These calculated values have been blurred a little, so none is exact

Q: What does approximate DFT (r2SCAN) give for the lithium–vacancy pair moving on the magnesium sublattice in magnesium monoxide (q=-3) (remark: The guest and the vacancy have formal charges of one sign, so they may repel, and be kept together only by the definition)?
A: The E_mig for 3D diffusion is 1.25 eV.

Task: estimate the approximate DFT (r2SCAN) result for diffusion of interstitial bromine in calcium difluoride (space group Fm-3m) (fluorite-type, q=+1).
Answer: E_mig for 3D diffusion 1.42 eV

Q: What does approximate hybrid DFT (HSE06) give for the Zr_Al–Zr_Al pair in alpha-aluminum(III) oxide?
A: The association energy (isolated defects minus complex) for neutral defects is 1.49 eV.

Q: What does approximate hybrid DFT (HSE06) give for the F_O–Zr_Y pair in C-type yttrium sesquioxide?
A: The association energy (isolated defects minus complex) for Fermi level at the conduction band minimum is 0.42 eV.